Surrogate-model predictions

Q: What does ML-estimated HSE06 give for the Se–Li complex (Se_N–Li_Ga) in wurtzite GaN (P63mc)?
A: The complex binding energy (Li_Ga^0 + Se_N^1+ -> (Li_Ga–Se_N)^1+, > 0 is attractive) is 1.33 eV.

Q: What does estimated HSE06 give for In on Mg's site next to interstitial Ni in MgO (Fm-3m)?
A: The complex binding energy (In_Mg^1+ + Ni_i^1+ -> (In_Mg–Ni_i)^2+, > 0 is attractive) is -0.49 eV.